Output of a DFT surrogate for materials that may not exist (not first-principles results)

When the (11-2) surface of LaAl7O8F8 (P21/c) (from the bulk band edges) is calculated with ML-HSE06, the ionisation energy is 9.1 eV. When the (110) surface of BiLaO3 (C2/c) (from the bulk band edges) is calculated with ML-HSE06, the ionisation energy is 5.6 eV. When a (10-10) slab of aluminum antimonide (AlSb) (P6_3mc, hexagonal) (from the bulk band edges) is calculated with ML-HSE06, the ionisation energy is 5.1 eV. When orthorhombic lanthanum vanadite(001) (from the bulk band edges) is calculated with ML-r2SCAN+U, the ionisation energy is 3.9 eV.